Properties predicted by machine learning for real and hypothetical materials (not calculations)

Crystal; Space group; Functional; Electronic band gap at the r2SCAN level without SOC [eV]
trigonal K3ScU2O9; No. 164; ML-r2SCAN; 2.17
monoclinic Ba2CeAg2S5; No. 12; ML-r2SCAN; 0.64